Rough figures, taken from calculations and perturbed at random

| Formula | Case | Functional | Remark | Ε(-5/-6) above the valence band maximum [eV] |
|---|---|---|---|---|
| polar orthorhombic HfO2 | nitrogen in place of one oxygen atom next to titanium in place of one hafnium atom | approximate HSE06 | some electrons of N_O–Ti_Hf(-6) may be the host's own; N_O–Ti_Hf(-6) may not be converged | 6.16 |